Estimates, from a fitted model

# ML-estimated lattice thermal conductivity [W m⁻¹ K⁻¹]; ML-estimated bulk modulus [GPa]; ML-estimated shear modulus [GPa]; ML-estimated thermal conductivity [W/(cm K)]; ML-estimated Debye temperature [K]
GeBi₄S₇: 0.82 41.8 22 0.0072 205
AlSc₂V: 13.3 84 45 0.18 405
NiPdBi6: 0.81 52 16 0.09 129
YbP₀.₉₇As₀.₀₃ (Fm-3m): 6.7 100 41 0.036 268
SrCa₂Sb₂: 2.35 32.5 19 0.030 223
Ta₀.₈₁FeGe₀.₉₅Si₀.₀₅ (F-43m): 4.87 201 90 0.041 362
CePd₀.₂₅₈Ni₁.₄₆₂As₂: 3.13 96 50 0.071 291
Yb₀.₉₄Fe₃.₂Os₀.₈Sb₁₂.₀₇ (Im-3): 1.20 93 55 0.014 281
K5GeAs3 (P21/c): 0.56 19.4 9 0.010 195
Fe4GeB2Ir: 5.9 211 90 0.10 415
Nb0.8514Fe0.0086CoSb: 4.34 151 73 0.075 365
Ge₀.₉₇Sb₀.₀₃: 14.8 67 43 0.12 337
Er₀.₄Dy₀.₆Ni₀.₉₆Sb: 3.18 95 57 0.029 309
Ba0.874Sr0.046Fe4Sb12.04: 1.91 89 54 0.019 294
Tm₂Ni₂Ge: 4.72 104 42 0.17 269
RuSn₀.₃₁Sb₂Te₀.₆₉: 1.56 86 48 0.020 249
Na₇SmMn₃S₈: 1.62 36.8 19 0.014 292
Ba2Ge0.9Sn0.1P2: 1.07 41.0 24 0.010 249
YbBe₂Sb₂ (P-3m1): 6.6 58 32 0.051 258
LiP2: 3.59 37.4 25 0.034 438
OsTeGe2: 4.18 93 44 0.040 239
CsNa₂V₉AuO₁₇: 3.78 133 52 0.025 453
BeSiSb₂: 36.8 66 43 0.38 335
CeCoSb3: 2.28 89 46 0.017 255